# Surrogate-model predictions for real and hypothetical materials

Calculations on As1 Na3 in C2 with ML-r2SCAN+rVV10 (remark: without LO-TO splitting) yield a top zone-centre optical mode of 211 cm^-1.
Calculations on F2 Fr2 O4 Se1 Te1 in R3 with ML-r2SCAN meta-GGA (remark: without LO-TO splitting) yield a top zone-centre optical mode of 851 cm^-1.
Calculations on EuBrF in P4/nmm with ML-r2SCAN meta-GGA (remark: without LO-TO splitting) yield a top zone-centre optical mode of 292 cm^-1.
With ML-r2SCAN meta-GGA, we obtain for Ge1 Hg6 Ni2 Pb1 in I4mm (remark: without LO-TO splitting) a top zone-centre optical mode of 240 cm^-1.
With ML-r2SCAN+U, we obtain for Mn1 Nb2 O8 Sn1 in Cmmm (remark: without LO-TO splitting) a top zone-centre optical mode of 816 cm^-1.
Calculations on Na2CdO2 in Pm with ML-r2SCAN meta-GGA (remark: without LO-TO splitting) yield a top zone-centre optical mode of 487 cm^-1.
With ML-r2SCAN meta-GGA, we obtain for Al3 Mg1 P4 in P-43m (remark: without LO-TO splitting) a top zone-centre optical mode of 437 cm^-1.
Calculations on Cu3 Sb4 Ti3 in I-43d with ML-r2SCAN meta-GGA (remark: without LO-TO splitting) yield a top zone-centre optical mode of 251 cm^-1.
Calculations on Nd2Zr3BeO5 in I4mm with ML-r2SCAN meta-GGA (remark: without LO-TO splitting) yield a top zone-centre optical mode of 681 cm^-1.
Calculations on Ca5 Ge1 Sb2 in Pnma with ML-HSEsol (remark: without LO-TO splitting) yield a top zone-centre optical mode of 244 cm^-1.
Calculations on Ni2ZrO5 in P-1 with ML-r2SCAN meta-GGA (remark: without LO-TO splitting) yield a top zone-centre optical mode of 743 cm^-1.
With ML-HSE06 hybrid DFT, we obtain for Ca4 Nb2 O9 in P-1 (remark: without LO-TO splitting) a top zone-centre optical mode of 840 cm^-1.
With ML-r2SCAN meta-GGA, we obtain for As12 Os4 Sr1 in Im-3 (remark: without LO-TO splitting) a top zone-centre optical mode of 263 cm^-1.
Calculations on Sr3AsN in Pm-3m with ML-r2SCAN meta-GGA (remark: without LO-TO splitting) yield a top zone-centre optical mode of 283 cm^-1.
Calculations on La4H6BCrF5Se2 in C2/c with ML-r2SCAN+rVV10 (remark: without LO-TO splitting) yield a top zone-centre optical mode of 1875 cm^-1.
With ML-r2SCAN+U, we obtain for Li1 O5 Pb1 Pu1 in C2/c (remark: without LO-TO splitting) a top zone-centre optical mode of 754 cm^-1.